Estimates for ideal, clean interfaces

Fddd TiSi₂(010)/P6₃/mmc Hf(0001) interface; ML-estimated r2SCAN+rVV10; work of separation per unit area: 3.83 J m-2
F4̄3m AlP(100)/Fm3̄m Li₂Te(111) interface; ML-estimated r2SCAN+rVV10; work of separation per unit area: 0.91 J m-2
Fm3̄m ErAs(100)/Fm3̄m ZrN(100) interface; ML-estimated r2SCAN+rVV10; work of separation per unit area: 1.4 J m-2
film of Ir(001) on LaPO₄(010) (monazite structure); ML-estimated r2SCAN+rVV10 (remark: this method failed a lab check: a work of adhesion's change between two substrates); interface separation energy: 0.86 J m-2
I4/mmm TiGa₃(112)/P6₃/mmc ZrNi₃(101̄0) interface; ML-estimated r2SCAN+rVV10; work of separation per unit area: 3.84 J m-2
P-6m2 ZrTe(10-11) on Pmc21 ScAlN2(100) [wurtzite (11-20)]; ML-estimated r2SCAN+rVV10 (remark: this method failed a lab check: work of separation); work of separation per unit area: 1.91 J m-2
Im3̄m Mo(100)/P6/mmm MgB₂(101̄1) interface; ML-estimated r2SCAN+rVV10; work of separation per unit area: 3.94 J m-2
Ibam Ti₆Ge₅(011)/P4mm BaTiO₃(210) interface; ML-estimated r2SCAN+rVV10 (remark: this method failed a lab check: work of separation); work of separation per unit area: 2.6 J m-2